Surrogate-model predictions

We ran ML-predicted r2SCAN+rVV10 on niobium triselenide (10$\bar{1}$) [P2$_{1}$/m] on top of copper indium diselenide (101) [I$\bar{4}$2d] (remark: this method failed a lab check: work of separation) and found that its work of separation (WoS) is 0.32 J/m².

We ran ML-predicted r2SCAN+rVV10 on platinum(100) [Fm$\bar{3}$m] on top of PdCoO$_{2}$(01$\bar{1}$5) [R$\bar{3}$m] and found that its work of separation (WoS) is 3.01 J/m².

When barium magnesium niobate (11$\bar{2}$0) [P$\bar{3}$m1] on top of aluminum titanate (010) [Cmcm] is calculated with ML-predicted r2SCAN+rVV10, the work of separation (WoS) is 1.85 J/m².

We ran ML-predicted r2SCAN+rVV10 on thorium mononitride (100) [Fm$\bar{3}$m] on top of palladium sulfide (110) [P4$_{2}$/m] (remark: this method failed a lab check: work of separation) and found that its work of separation (WoS) is 2.45 J/m².

When molybdenum phosphide (10$\bar{1}$0) [P$\bar{6}$m2] on top of tungsten disilicide (001) [I4/mmm] is calculated with ML-predicted r2SCAN+rVV10, the work of separation (WoS) is 3.22 J/m².

When the interface between beryllium(0001) and Zr-ended strontium zirconate (101) is calculated with ML-predicted r2SCAN+rVV10 (remark: this method failed a lab check: a work of adhesion's change between two substrates), the interfacial cleavage energy is 1.32 J/m².

We ran ML-predicted r2SCAN+rVV10 on iron rhodium (100) [Pm$\bar{3}$m] on top of MgAg(100) [Pm$\bar{3}$m] and found that its work of separation (WoS) is 2.98 J/m².

When strontium oxide (100) [Fm$\bar{3}$m] on top of iron monosilicide (110) [P2$_{1}$3] is calculated with ML-predicted r2SCAN+rVV10, the work of separation (WoS) is 1.07 J/m².